Surrogate-model predictions

Task: estimate the ML-estimated HSE06 result for Li at a Ga site paired with Te on the O site in beta-Ga2O3 (C2/m).
Answer: pair binding energy (Li_Ga(-2) + Te_O(+2) → Li_Ga–Te_O(0)) 2.89 eV

Task: estimate the surrogate HSE06 result for an interstitial Na atom immediately neighbouring one Hf atom in place of a host La atom in hexagonal La2O3 (P-3m1) (remark: shallow levels aren't counted).
Answer: depth of the -1/-2 level below the CBM 0.03 eV

Q: What does estimated HSE06 give for a single H interstitial next to substitutional Mn on the Al site in rhombohedral LaAlO3 (remark: shallow levels aren't counted)?
A: The energy of the +2/+1 transition above the valence band top is 1.48 eV.

Task: estimate the ML-HSE06 result for the Li_i-Li_i complex in monoclinic HfO2 (remark: shallow levels aren't counted).
Answer: transition level above valence band (+2/0) 4.99 eV

Q: What does estimated HSE give for a complex of an interstitial vanadium atom and an interstitial lithium atom in β-silicon nitride (remark: shallow levels aren't counted)?
A: The transition level above valence band (+3/+2) is 1.55 eV.

Q: What does ML-predicted HSE06 give for Ga on P's site next to Si on P's site in zinc-blende InP?
A: The binding energy associated with Ga_P(+2) + Si_P(-1) → Ga_P–Si_P(+1) is 0.87 eV.

Q: What does surrogate HSE06 give for one Li atom in an interstitial position adjacent to C at a site normally held by B in bulk hexagonal BN?
A: The binding energy of the complex formed via C_B(0) + Li_i(+1) → C_B–Li_i(+1) is 0.25 eV.

Q: What does surrogate HSE06 give for Sr on Mo's site next to Ta on Mo's site in 2H-MoS2 (P63/mmc) (remark: shallow levels aren't counted)?
A: The transition level above valence band (-2/-3) is 1.24 eV.

Task: estimate the surrogate r2SCAN result for interstitial Co diffusion in SiC (P63mc) (4H, charge +2).
Answer: energy barrier for diffusion (excluding formation) 2.25 eV

Task: estimate the ML-HSE06 result for Mg on Al's site next to Se on O's site in corundum (Al2O3).
Answer: binding energy (positive if they attract) (between neutral defects) 1.97 eV

Task: estimate the ML-estimated HSE06 result for In on the Ti sublattice in the first coordination shell of one Be atom in place of a host Sr atom in tetragonal SrTiO3.
Answer: pair binding energy (Be_Sr(0) + In_Ti(-1) → Be_Sr–In_Ti(-1)) 0.1 eV

Task: estimate the ML-predicted r2SCAN result for Mo migration by the vacancy mechanism in ZnO (P63mc) (wurtzite, on Zn's site, paired with a vacancy of Zn, charge -1).
Answer: hopping barrier for long-range diffusion 1.57 eV

Task: estimate the ML-HSE06 result for a Re atom occupying a Hf site next to Si on the Hf site in Hf0.5Zr0.5O2 in hafnia's polar orthorhombic form, with Hf and Zr in alternate (001) planes (remark: shallow levels aren't counted).
Answer: -1/-2 charge-state transition energy above the VBM 4.79 eV

Q: What does estimated HSE06 give for a nearest-neighbor pair of a F_i interstitial and substitutional Al on the Ga sublattice in 3C-GaP?
A: The binding energy (positive if they attract) (Al_Ga(0) + F_i(+1) → Al_Ga–F_i(+1)) is 0.29 eV.

Q: What does surrogate r2SCAN give for Sb migration by the vacancy mechanism in TiO2 (I41/amd) (anatase, on Ti's site, paired with a vacancy of Ti, charge -3)?
A: The migration barrier is 2.62 eV.

Task: estimate the surrogate HSE06 result for F on O's site next to interstitial O in monoclinic ZrO2.
Answer: binding energy of the pair in charge state -1 1.12 eV

Q: What does ML-estimated HSE06 hybrid DFT give for Na at the Mg position paired with vanadium at an interstitial site in MgO (remark: shallow levels aren't counted)?
A: The donor level (+/0) above Ev is 4.43 eV.

Q: What does surrogate r2SCAN give for W migration by the interstitial mechanism in GeO2 (P42/mnm) (rutile, charge 0)?
A: The energy barrier for diffusion (excluding formation) is 1.89 eV.

Task: estimate the surrogate HSE06 result for one Mg atom in place of a host Al atom adjacent to Ba at a site normally held by Al in wurtzite AlN.
Answer: binding energy of the pair in charge state 0 0.82 eV

Task: estimate the ML-HSE06 result for As substituting for Si next to interstitial N in alpha-quartz SiO2 (P3221).
Answer: binding energy (positive if they attract) (As_Si(+1) + N_i(+2) → As_Si–N_i(+3)) -2.21 eV

Q: What does ML-estimated r2SCAN give for the La_Al–V_Al complex in Al (fcc)?
A: The migration energy is 1.55 eV.

Task: estimate the estimated HSE06 result for one Ca atom in place of a host Ga atom with Mg on the In sublattice as its nearest neighbour in InGaZnO4 (P2/m) (an ordered alloy).
Answer: binding energy of the complex formed via Ca_Ga(0) + Mg_In(-1) → Ca_Ga–Mg_In(-1) 0.27 eV

Q: What does estimated HSE06 give for a single Cr interstitial as a nearest neighbour of a single F interstitial in wurtzite GaN?
A: The binding energy for Cr_i(+2) + F_i(0) → Cr_i–F_i(+2) is 1.62 eV.

Q: What does ML-predicted HSE06 give for a nearest-neighbor pair of a zinc atom occupying a germanium site and a sulfur atom occupying a germanium site in germanium?
A: The binding energy in the neutral charge state is 2.47 eV.